{"formula": "monoclinic La₄Sb₉Sc₈", "sg": "#12", "xc": "ML-r2SCAN meta-GGA", "rigidity modulus [GPa]": 37.2}